Neural-network predictions for materials that may not exist.

We ran ML-r²SCAN on amorphous HfSiO₄ with a Nb₃W overlayer (remark: a learned potential made the glass; this method failed a lab check) and found that its effective work function is 4.09 eV.

When orthorhombic Sc₆In₁₈Co₄Ni₃Pt (Cmmm, orthorhombic) is calculated with ML-r²SCAN, the bulk modulus is 90 GPa.

We ran ML-r²SCAN on VNi₃/SiGe(110) and found that its interface energy is 0.27 J/m².

When the (213̄0) face of rhombohedral intermetallic Ti₆Ru₆OsCu (R3̄, rhombohedral) is calculated with ML-r²SCAN, the work function is 4.07 eV.

We ran ML-r²SCAN and r²SCAN+rVV10 on rhombohedral silver lanthanum telluride AgLaTe₂ (R3̄m, rhombohedral) and found that its electronic permittivity is 9.4.

We ran ML-r²SCAN+rVV10 with HSE06 band edges on I4/mcm CuAl₂(101)/R3̄m RbPrSe₂(0001) (remark: this method failed a lab check; 4f levels left out) and found that its electron barrier is 2.47 eV.

When a P4₁2₁2 TeO₂(110)/Fm3̄m PbS(110) heterostructure is calculated with ML-r²SCAN+rVV10 with HSE06 band edges, the valence offset (film less substrate) is -2.04 eV.

We ran ML-r²SCAN on the (010) surface of ZnGaSi3AgAs2Se6 (Cm) and found that its surface energy is 0.45 J/m2.

When a pair of Lu_Rh and Rh_Lu antisite defects in trigonal actinium lutetium rhodium oxide Ac₃Lu₂RhO₉ (P3̄m1, trigonal) (charge: 0) is calculated with ML-r²SCAN, the energy to exchange two nearby atoms is 1.26 eV.

When BaSr9In2Cu6 (C2) is calculated with ML-HSE, the predicted band gap is 0.00 eV.

When Au on P's site in IrP2 (P21/c) (in the growth that favours it most) is calculated with ML-r²SCAN with HSE06 band edges (remark: further charges may be stable), the formation energy with Fermi level in mid gap is 2.29 eV.

We ran ML-r²SCAN on NaSmP4O12 (P21/c) and found that its hole mass is 18.0 m_e.

We ran ML-r²SCAN with hybrid band edges on amorphous Al0.7Lu0.3O1.5 on GaN (remark: a learned potential made the glass; this method failed a lab check) and found that its electron barrier is 2.17 eV.

When monoclinic sodium magnesium uranium sulfide Na₂Mg₂US₆ (P2₁/c, monoclinic) is calculated with ML-r²SCANh (remark: without LO-TO splitting), the top optical phonon is 386 cm-1.

We ran ML-HSE06 with spin–orbit coupling on AlSb/In0.875Al0.125As0.875Sb0.125 on GaSb(001) (remark: this method failed a lab check) and found that its electron barrier from the first layer into the second is -1.24 eV.

When orthorhombic intermetallic NaInGa₂ (P2₁2₁2₁, orthorhombic) (temperature: 300) is calculated with ML-r²SCAN+rVV10, the mean lattice thermal conductivity with one isotope of each element at 300 K by the Boltzmann equation in r2SCAN is 1.14 W/(m K).

When monolayer α-In2Se3 (octahedral In down) on Pd(110) is calculated with ML-r²SCAN+rVV10 with HSE06 band edges (remark: this method failed a lab check), the electron barrier is -0.22 eV.

When Oᵢ in rhombohedral Na₂BiSbO₆ (R3, rhombohedral) is calculated with ML-r²SCAN with HSE06 band edges (remark: further charges may be stable), the transition level above valence band (+1/0) is 1.66 eV.

We ran ML-r²SCAN on hexagonal calcium scandium germanide Ca₂Sc₃Ge₃ (P6₃/mcm, hexagonal) and found that its shear modulus is 50 GPa.

We ran ML-r²SCAN on triclinic CoGa₈(PF₆)₇F₆ (P1̄, triclinic) and found that its shear modulus is 12.0 GPa.

When the (20-1) surface of Ni3H5 (C2/m) is calculated with ML-RPBE, the adsorption energy of CH3 by RPBE is 1.05 eV.

When CuZn(110) on RuO2(110) (rutile structure) is calculated with ML-r²SCAN+rVV10 (remark: this method failed a lab check), the work of separation is 1.99 J/m².

When HfMoGa6 (P4/mmm) is calculated with ML-r²SCAN, the shear modulus is 82 GPa.

When BaZnF4 (I41/a) is calculated with ML-r²SCAN, the hole mass is 9.6 m_e.